| formula | symmetry | method | result |
|---|---|---|---|
| cadmium beryllium oxide (Cd₃Be₂O₅) | No. 63 | ML-r2SCAN | ε_∞ 4.38 |
| Mn₆V₂CuSn₄O₂₂ | No. 11 | ML-HSE06 | ε_∞ 4.90 |
| La₂HfAs₂F₄ | No. 164 | ML-r2SCAN | ε_∞ 9.9 |
| GeTaO₄ | No. 15 | ML-r2SCAN | ε_∞ 4.87 |
| Ba2(O2)Cl2 | C2/m | ML-r2SCAN | ε_∞ 2.93 |
| CaBi₆O₄(AsO₄)₄ | No. 4 | ML-r2SCAN | ε_∞ 4.37 |
| AgAlTeS | No. 24 | ML-r2SCAN | ε_∞ 6.51 |
| InPO₄ | No. 63 | ML-HSE06 | ε_∞ 2.96 |
| calcium yttrium fluoride (CaY₂F₈) | No. 12 | ML-r2SCAN | ε_∞ 2.36 |
| silver aluminum fluoride (Ag₇AlF₁₂) | No. 2 | ML-HSE06 | ε_∞ 4.29 |
| barium lutetium lead fluoride (BaLu₃PbF₁₃) | No. 148 | ML-HSE06 | ε_∞ 2.50 |
| BaMn₂O(AsO₄)₂ | No. 5 | ML-r2SCAN+U and HSE06 | ε_∞ 3.40 |
| yttrium rhenium oxide (Y₂ReO₅) | No. 87 | ML-r2SCAN | high-frequency dielectric constant ε_∞ (r2SCAN) 5.16 |
| C₆H₈AgIN₂ | No. 2 | ML-HSE06 | ε_∞ 3.19 |
| Rb3ReO5 | Cmcm | ML-HSE06 | ε_∞ 2.87 |
| GdCaFeSnO₆ | No. 7 | ML-HSE06 | ε_∞ 4.35 |
| silver manganese fluoride (AgMn₂F₆) | No. 136 | ML-HSE06 | ε_∞ 2.73 |
| rubidium erbium bromide (Rb₃Er₂Br₉) | No. 167 | ML-HSE06 | ε_∞ 3.00 |
| BaIn₂Te₃Se | No. 1 | ML-HSE06 | ε_∞ 6.85 |
| Sr₃CaSn₃W₃O₂₀ | No. 35 | ML-r2SCAN | ε_∞ 4.29 |
| Ti₅Tl₂In₃Sb₃Au₂ | No. 2 | ML-HSE06 | ε_∞ 20.8 |
| B₇SbSe₂₀ | No. 47 | ML-r2SCAN | high-frequency dielectric constant ε_∞ (r2SCAN) 6.71 |
| Ba3Gd2CrSi2O13 | I-4m2 | ML-HSE06 | ε_∞ 3.41 |
| CuAlSiO₄·H₂O | No. 33 | ML-r2SCAN | ε_∞ 2.79 |
| calcium lead cadmium chloride (Ca₂PbCdCl₈) | No. 71 | ML-r2SCAN | high-frequency dielectric constant ε_∞ (r2SCAN) 3.25 |
| francium copper sulfide (FrCu₃S₂) | No. 164 | ML-HSE06 | ε_∞ 4.43 |
| rhodium chromium oxide (RhCrO₃) | No. 162 | ML-r2SCAN | high-frequency dielectric constant ε_∞ (r2SCAN) 8.5 |
| SrBiO(BO₃) | No. 62 | ML-HSE06 | ε_∞ 3.59 |
| Ca₉Sb₆Pb₄S₂₂ | No. 14 | ML-r2SCAN | ε_∞ 7.64 |
| lanthanum chromium titanium oxide (La₃CrTi₃O₁₂) | No. 6 | ML-HSE06 | ε_∞ 5.14 |
| PbTmCuSe3 | Pnma | ML-r2SCAN | high-frequency dielectric constant ε_∞ (r2SCAN) 9.8 |
| FrPuO₂(BO₃) | No. 194 | ML-HSE06 | ε_∞ 3.16 |